Machine-learning estimates, not calculations

Task: estimate the ML-predicted r2SCAN+rVV10 result for a hexagonal LaZn$_5$(11$\bar{2}$1)/cubic TiRu(100) junction.
Answer: W$_{sep}$ 3.86 J m-2

Task: estimate the ML-predicted r2SCAN+rVV10 result for a rhombohedral Ge$_4$As$_2$Te$_7$(0001)/hexagonal CaAgP(10$\bar{1}$0) junction.
Answer: W$_{sep}$ 0.89 J m-2

Task: estimate the ML-predicted r2SCAN+rVV10 result for a cubic PrH$_2$(111)/cubic Fe(111) junction.
Answer: W$_{sep}$ 3.11 J m-2

Task: estimate the ML-predicted r2SCAN+rVV10 result for a tetragonal Mo$_5$Si$_3$(100)/trigonal Ac$_2$O$_3$(0001) junction (remark: this method failed a lab check: work of separation).
Answer: W$_{sep}$ 1.6 J m-2

Q: What does ML-predicted r2SCAN+rVV10 give for CuPd(110)/Al-ended Ti$_3$AlC$_2$(0001) (312 MAX structure) (remark: this method has passed no lab check, and failed one on pairs that react)?
A: The W$_{sep}$ is 3.98 J m-2.

Task: estimate the ML-predicted r2SCAN+rVV10 result for a trigonal Ti$_2$O(0001)/cubic CdS(110) junction (remark: this method failed a lab check: work of separation).
Answer: W$_{sep}$ 2.68 J m-2

Task: estimate the ML-predicted r2SCAN+rVV10 result for P4/mbm YB4(001) on P63/mmc TiSe(10-10).
Answer: W$_{sep}$ 1.79 J m-2

Q: What does ML-predicted r2SCAN+rVV10 give for a rhombohedral LaCuO$_3$(01$\bar{1}$2)/tetragonal Sr$_4$As$_2$O(001) junction (remark: this method failed a lab check: work of separation)?
A: The W$_{sep}$ is 2.25 J m-2.

Task: estimate the ML-predicted r2SCAN+rVV10 result for a cubic LaRu$_2$(110)/hexagonal AuSn(0001) junction.
Answer: W$_{sep}$ 3.01 J m-2

Q: What does ML-predicted r2SCAN+rVV10 give for a cubic Al(100)/hexagonal V$_2$AlC(0001) junction?
A: The W$_{sep}$ is 4.17 J m-2.

Q: What does ML-predicted r2SCAN+rVV10 give for Ta(110) on B-ended ScB2(11−21) (aluminium diboride structure) (remark: this method has passed no lab check, and failed one on pairs that react)?
A: The W$_{sep}$ is 5.24 J m-2.

Task: estimate the ML-predicted r2SCAN+rVV10 result for an orthorhombic Ni$_2$Si(101)/hexagonal Si$_3$N$_4$(10$\bar{1}$0) junction (remark: this method failed a lab check: work of separation).
Answer: W$_{sep}$ 2.76 J m-2

Task: estimate the ML-predicted r2SCAN+rVV10 result for a trigonal Ni$_2$In$_3$(0001)/rhombohedral Ba$_3$V$_2$O$_8$(0001) junction (remark: this method failed a lab check: work of separation).
Answer: W$_{sep}$ 0.37 J m-2

Task: estimate the ML-predicted r2SCAN+rVV10 result for a cubic LiH(100)/cubic RuTe$_2$(100) junction.
Answer: W$_{sep}$ 0.36 J m-2

Q: What does ML-predicted r2SCAN+rVV10 give for a cubic LuRh$_2$(110)/tetragonal Hf$_5$Te$_4$(100) junction?
A: The W$_{sep}$ is 2.04 J m-2.

Q: What does ML-predicted r2SCAN+rVV10 give for a cubic Ag(111)/tetragonal Ta$_2$Ni(101) junction?
A: The W$_{sep}$ is 3.13 J m-2.